Estimates for ideal, clean interfaces

At the ML-predicted r2SCAN+rVV10 level, Im-3m Mo(111) on Pm-3m NdHg(111) shows a work of separation of 3.2 J/m². According to ML-predicted r2SCAN+rVV10, a TaTe₄(100) [P4/mcc]/Ti₅Si₄(001) [P4₁2₁2] stack has a work of separation of 1.9 J/m². At the ML-predicted r2SCAN+rVV10 level, a Ru(0001) [P6₃/mmc]/Cu₂SnTe₃(121) [Imm2] stack shows a work of separation of 2.6 J/m². At the ML-predicted r2SCAN+rVV10 level, P-421c Pd4Se(001) on Cmcm LaRh(010) shows a work of separation of 3.1 J/m². At the ML-predicted r2SCAN+rVV10 level, a BiVO₄(010) [Pbcn]/Ta₃N₅(110) [Cmcm] stack shows a work of separation of 1 J/m². At the ML-predicted r2SCAN+rVV10 level, P21/m Ta2Se3(10-1) on R-3m PdCoO2(01-15) shows a work of separation of 1.3 J/m². At the ML-predicted r2SCAN+rVV10 level, Ia-3 Pr2O3(100) on Pna21 BiInO3(110) shows a work of separation of 2 J/m². According to ML-predicted r2SCAN+rVV10, a BaHCl(001) [P4/nmm]/ZnTe(100) [F4̄3m] stack has a work of separation of 0.4 J/m². According to ML-predicted r2SCAN+rVV10, an YZn(100) [Pm3̄m]/Nb₃B₂(111) [P4/mbm] stack has a work of separation of 3.5 J/m². According to ML-predicted r2SCAN+rVV10, an Ag(100) [Fm3̄m]/Bi₂GeO₅(110) [Cmc2₁] stack (remark: this method failed a lab check: work of separation) has a work of separation of 0.7 J/m². According to ML-predicted r2SCAN+rVV10, Pnma PdSi(111) on I4/mmm TaNi2(001) has a work of separation of 4 J/m². At the ML-predicted r2SCAN+rVV10 level, I4/mmm ZrAl3(101) on Im-3m V(100) shows a work of separation of 3.6 J/m².